| crystal | space group | system | method | result |
|---|---|---|---|---|
| B2AsSb | P-4m2, no. 115 | (114) face | ML-r²SCAN | direction-averaged surface stress (tensile positive) 1.1 N/m |
| MgCaBe2O4 | I-42m, no. 121 | - | ML-HSE06 | reflectance in the transparent region below the gap 0.07 |
| Pu2P3N7 | P21212, no. 18 | - | ML-r²SCAN | universal anisotropy index A^U 0.21 |
| CdSeTeO6 | C2/c, no. 15 | - | ML-r²SCAN | phonon band centre 370 cm-1 |